Rough figures, taken from calculations and perturbed at random.

In approximate r2SCAN+rVV10 with HSE06 band edges, the n-type Schottky barrier associated with α-In<sub>2</sub>Se<sub>3</sub> monolayer (tetrahedral In down) in contact with Cr(100) (remark: the sheet didn't stay whole; this method failed a lab check: a barrier's change between two contacts, against spectra) is about 0.38 eV.
Approximate r2SCAN+rVV10 with HSE06 band edges n-type Schottky barrier for monolayer WSSe (S side down) on Ag(111) (remark: this method failed a lab check: a barrier's change between two contacts, against spectra): about 0.55 eV.
Property: n-type Schottky barrier; system: the RhO<sub>2</sub>/Si(001) interface (remark: this method failed its lab check); approximate r2SCAN with HSE06 band edges value: about 0.8 eV.
Modelling PtS<sub>2</sub> monolayer in contact with TaS<sub>2</sub> (remark: this method failed a lab check: a barrier's change between two contacts, against spectra) with approximate r2SCAN+rVV10 with HSE06 band edges, one finds that the n-type Schottky barrier is about 1.20 eV.
Here the n-type Schottky barrier for the AuGa<sub>2</sub>/GaN(000-1) interface (remark: this method failed its lab check) is given by approximate r2SCAN with HSE06 band edges as 1.66 eV.
This section concerns WS<sub>2</sub> monolayer in contact with Ta<sub>2</sub>Se (remark: this method failed a lab check: a barrier's change between two contacts, against spectra), whose n-type Schottky barrier in approximate r2SCAN+rVV10 with HSE06 band edges is -0.32 eV.
